ML-r²SCAN+U predicts that trigonal BaMn$_{2}$B$_{2}$PH$_{2}$O$_{10}$ (P3$_{2}$21, no. 154) (remark: without LO-TO splitting) has a highest-frequency Γ mode without LO–TO splitting of 2975 cm^-1.